Estimates from a network trained on simulations for known or invented materials (not first-principles results):

Calculations on RbNa3N4O12 (R32) with ML-r2SCAN + SOC yield a r2SCAN gap with SOC of 3.4 eV. With ML-DFT (r2SCAN), we obtain for AlAg5Mg2 (Pbam) a DOS at EF with SOC of 0.25 per eV per atom. Calculations on Li6NaCsSi8O20 (Pm) with ML-r2SCAN+rVV10 yield an energy difference between the first and second conduction bands of 1.1 eV. With ML-DFT (r2SCAN), we obtain for Mg4Al3 (R-3) an imaginary part of the dielectric constant due to interband transitions at 2 eV of 19.